Machine-learning estimates, not calculations

a LaRu2(110)/orthorhombic CaSnO3(001) stack was studied in ML-r2SCAN+rVV10 (remark: this method failed a lab check: work of separation), where its work of separation equals 2.81 J/m².